These calculated values have been blurred a little, so none is exact

According to approximate HSE06, P at a C site paired with Ti at a Si site in 4H-SiC has a charge-neutral pair binding energy of 1.37 eV.

At the approximate HSE06 level, substitutional In on the Hf sublattice paired with a F atom at an interstitial site in monoclinic HfO2 (P21/c) (remark: In_Hf–F_i(0) can rearrange into a lower defect; the host may rearrange around In_Hf–F_i(0); In_Hf–F_i can rearrange into a lower defect; the host may rearrange around In_Hf(+1); F_i(+1) can rearrange into a lower defect; F_i can rearrange into a lower defect) shows a binding energy (positive if they attract) (Fermi level at the host's own trapped hole's level) of 1.21 eV.